Machine-learning estimates, not calculations

rock salt TiC in No. 225, diffusion of Ti-site Ag via Ti vacancies
functional: surrogate r2SCAN meta-GGA
migration barrier: 4.97 eV

ZrSiO4 in I41/amd, As migration by the interstitial mechanism, zircon-type, charge 0
functional: surrogate r2SCAN meta-GGA
migration barrier: 0.45 eV

corundum Al$_2$O$_3$ in No. 167, N interstitial migration, +1 charge state
functional: ML-predicted HSE06 hybrid DFT
migration barrier: 2.73 eV

diamond-cubic Si in No. 227, diffusion of Si-site Ti via Si vacancies, +1 charge state
functional: ML-estimated HSE06 hybrid DFT
migration barrier: 1.92 eV

InP in F-43m, N migration by the interstitial mechanism, zinc-blende, charge -1
functional: estimated r2SCAN meta-GGA
migration barrier: 1.52 eV

YF3 in Pnma, Fe migration by the interstitial mechanism, orthorhombic, charge +1
functional: surrogate r2SCAN meta-GGA
migration barrier: 1.1 eV

GaP in F-43m, Mn migration by the interstitial mechanism, zinc-blende, charge +1
functional: ML-estimated r2SCAN meta-GGA
migration barrier: 0.51 eV

zinc blende BAs in No. 216, Mn interstitial migration, +1 charge state
functional: estimated r2SCAN meta-GGA
migration barrier: 2.01 eV

SnO in P4/nmm, Pd migration by the interstitial mechanism, tetragonal, charge +2
functional: ML-HSE06 hybrid DFT
migration barrier: 0.97 eV

zinc blende GaAs in No. 216, Cr interstitial migration, +3 charge state
functional: ML-estimated HSE06 hybrid DFT
migration barrier: 1.3 eV

ordered zinc blende SiGe in No. 216, Ta interstitial migration, +3 charge state
functional: ML-predicted r2SCAN meta-GGA
migration barrier: 1.86 eV

4H-SiC in No. 186, diffusion of Si-site Ta via Si vacancies, +2 charge state
functional: ML-r2SCAN meta-GGA
migration barrier: 4.68 eV